Estimated by a model fitted to DFT

* monoclinic HfO2 (P21/c), Lu on Hf's site next to interstitial O: ML-HSE06 (remark: shallow levels aren't counted) trap level E$_t$ − E$_v$ (0/-) 1.22 eV
* 4H-SiC (P63mc), P on C's site next to interstitial Cl: estimated HSE06 E$_{bind}$ ((P$_{\mathrm{C}}$–Cl$_{\mathrm{i}}$)[2+] from P$_{\mathrm{C}}$[+] + Cl$_{\mathrm{i}}$[+], positive = bound) -0.52 eV